A fitted model's guesses.

CsI2O5F (P4_12_12, no. 92) by ML-HSE06 → predicted VBM–CBM gap 4.79 eV
amorphous Sb55As26Te19 by ML-r2SCAN+rVV10 (remark: a learned potential made the glass) → E-modulus 29.6 GPa
Al5Cr10As3O30 (P3m1, no. 156) by ML-r²SCAN → heat of formation -2.35 eV/atom
BiGaO3/KNbO3 on SrTiO3(001) by an ML model of a dielectric-dependent hybrid with spin–orbit coupling (remark: this method failed a lab check) → conduction band lineup (KNbO3 measured from BiGaO3) -1.00 eV